Values estimated by a neural network for materials that may not exist (not simulated directly):

At the ML-r²SCAN+rVV10 level, a-Ag₀.₀₇Te₀.₈₁Se₀.₁₂ (remark: a learned potential made the glass) shows a modulus of elasticity of 22.2 GPa.

At the ML-r²SCAN+rVV10 level, amorphous Al48Zr31Mo21 oxide (remark: a learned potential made the glass) shows a modulus of elasticity of 118 GPa.

At the ML-r²SCAN+rVV10 level, a-Zr₀.₃₅Ta₀.₃₁Sc₀.₂₁Si₀.₁₃O₂.₀₅ (remark: a learned potential made the glass) shows a modulus of elasticity of 111 GPa.

According to ML-r²SCAN+rVV10, a-Si₀.₂₉Te₀.₄Se₀.₃₁ (remark: a learned potential made the glass) has a modulus of elasticity of 13.7 GPa.

According to ML-r²SCAN+rVV10, a-Sn₀.₅₇Zn₀.₃₇In₀.₀₆Ox (remark: a learned potential made the glass) has a modulus of elasticity of 118 GPa.

At the ML-r²SCAN+rVV10 level, Al25.3W5.1Hf4La1.8O63.8 glass (remark: a learned potential made the glass) shows a modulus of elasticity of 121 GPa.

According to ML-r²SCAN, Ni₀.₈₃Cu₀.₁₂Si₀.₀₅ metallic glass (remark: a learned potential made the glass; the modulus is about 15% above a fully relaxed glass's) has a modulus of elasticity of 123 GPa.

At the ML-r²SCAN+rVV10 level, amorphous titanium phosphorus oxynitride (P/(Ti+P) = 0.26, N/(N+O) = 0.24) (remark: a learned potential made the glass) shows a modulus of elasticity of 122 GPa.